Within ML-DFT-r2SCAN, Ca3Zr2Sc5Ta3Sb6N8 in Cm is found to have a K_0 of 91 GPa.
rhombohedral ordered Hg0.5Zn0.5Te in R3m was studied in ML-r²SCAN+rVV10, where its K_0 equals 47.2 GPa.